Surrogate-model predictions

SiC, diffusing W interstitials [+1], 4H by ML-estimated HSE06 => migration barrier 2.71 eV
diamond, C interstitial paired with interstitial N by surrogate HSE06 => binding energy (positive if they attract) (C_i(0) + N_i(0) → C_i–N_i(0)) 4.86 eV
Y3Al5O12 (space group Ia-3d), selenium migration by the interstitial mechanism, garnet, charge +2 by estimated r2SCAN => energy barrier for diffusion (excluding formation) 1.08 eV
θ-Al2O3, Sb interstitial in charge state +3 by ML-r2SCAN => migration energy 1.41 eV